Estimates for ideal, clean interfaces

P4/nmm ZrSiSe(001) on C2/m Al2O3(100)
functional: ML-predicted r2SCAN+rVV10
remark: this method failed a lab check: work of separation
separation work: 0.3 J m⁻²

CoSn2 (101) on a TiGe2 (111) substrate
functional: ML-predicted r2SCAN+rVV10
separation work: 1.83 J m⁻²

Im-3m V(100) on Pnnm OsAs2(010)
functional: ML-predicted r2SCAN+rVV10
remark: this method failed a lab check: work of separation
separation work: 3.94 J m⁻²

Pm-3m TbHg(110) on R-3m SrSn2As2(0001)
functional: ML-predicted r2SCAN+rVV10
separation work: 1.15 J m⁻²

RuB2 (110) on a GaSe (0001) (P63/mmc) substrate
functional: ML-predicted r2SCAN+rVV10
remark: this method failed a lab check: work of separation
separation work: 0.38 J m⁻²

Pd3Sn (111) on a Mo3Si (110) substrate
functional: ML-predicted r2SCAN+rVV10
separation work: 3.68 J m⁻²

La10Si8O3 (10-10) on a LaCd (111) substrate
functional: ML-predicted r2SCAN+rVV10
separation work: 1.74 J m⁻²

Fm-3m Al(111) on I-42d AgGaTe2(110)
functional: ML-predicted r2SCAN+rVV10
remark: this method failed a lab check: work of separation
separation work: 0.76 J m⁻²

Ti5Si4 (100) on a ZrPtGe (001) substrate
functional: ML-predicted r2SCAN+rVV10
separation work: 3.96 J m⁻²

Cmcm CaAg(010) on Cmcm TiSi2(010)
functional: ML-predicted r2SCAN+rVV10
separation work: 1.81 J m⁻²

film of Au (001) on HfGeO4 (112)
functional: ML-predicted r2SCAN+rVV10
remark: this method failed a lab check: a work of adhesion's change between two substrates
ideal work of separation (W_sep): 1.04 J m⁻²

MoB2 (10-14) on a PaIr3 (111) substrate
functional: ML-predicted r2SCAN+rVV10
separation work: 4.08 J m⁻²